Machine-learning estimates, not calculations

Fd-3m Bi2Ru2O7(110) on Pnma Sr3GeO(100) | estimated r2SCAN+rVV10 (remark: this method failed a lab check: work of separation) | work of separation (WoS) 2.14 J/m2
tetragonal diplatinum silicide (112) on top of tetragonal lanthanum oxyfluoride (101) | estimated r2SCAN+rVV10 (remark: this method failed a lab check: work of separation) | work of separation (WoS) 1 J/m2
tetragonal CuAu(101) on top of orthorhombic Si₂CN₄(100) | estimated r2SCAN+rVV10 (remark: this method failed a lab check: work of separation) | work of separation (WoS) 1.26 J/m2
tetragonal iron palladium (001) on top of cubic Co₂MnGa(110) | estimated r2SCAN+rVV10 | work of separation (WoS) 4.28 J/m2
face-centered cubic gold(100) on top of orthorhombic strontium stannate (101) | estimated r2SCAN+rVV10 (remark: this method failed a lab check: work of separation) | work of separation (WoS) 1.17 J/m2
trigonal tantalum hemicarbide (0001) on top of cubic LuMg(110) | estimated r2SCAN+rVV10 | work of separation (WoS) 3.34 J/m2
NaCl-type indium monotelluride (111) on top of tetragonal cobalt distannide (100) | estimated r2SCAN+rVV10 | work of separation (WoS) 0.97 J/m2
palladium(111) bonded to ditungsten carbide (101) (ζ-Fe2N type) | estimated r2SCAN+rVV10 (remark: this method has passed no lab check, and failed one on pairs that react) | interfacial cleavage energy 4.27 J/m2
tetragonal Cr₅B₃(112) on top of cubic tantalum carbide (100) | estimated r2SCAN+rVV10 | work of separation (WoS) 3.75 J/m2
tetragonal Hf₃Ge(110) on top of inverse perovskite potassium auride oxide (110) | estimated r2SCAN+rVV10 (remark: this method failed a lab check: work of separation) | work of separation (WoS) 1.95 J/m2
Pm-3m TiRe(110) on P4/nmm BaHCl(001) | estimated r2SCAN+rVV10 (remark: this method failed a lab check: work of separation) | work of separation (WoS) 0.87 J/m2
magnesium(0001) bonded to divanadium carbide (111) (ζ-Fe2N type) | estimated r2SCAN+rVV10 (remark: this method has passed no lab check, and failed one on pairs that react) | interfacial cleavage energy 2.38 J/m2
P-62m Pd2Si(0001) on Pm-3m LaSn3(100) | estimated r2SCAN+rVV10 | work of separation (WoS) 2.26 J/m2
C11b TaNi₂(110) on top of layered hexagonal MgMoN₂(101̄0) | estimated r2SCAN+rVV10 (remark: this method failed a lab check: work of separation) | work of separation (WoS) 2.01 J/m2
silver(111) bonded to sodium oxide (111) (antifluorite type) | estimated r2SCAN+rVV10 (remark: this method failed a lab check: a work of adhesion's change between two substrates) | interfacial cleavage energy 0.55 J/m2
β-Co(111) on top of titanium dioxide (110) (P4₂/mnm) | estimated r2SCAN+rVV10 (remark: this method failed a lab check: work of separation) | work of separation (WoS) 1.29 J/m2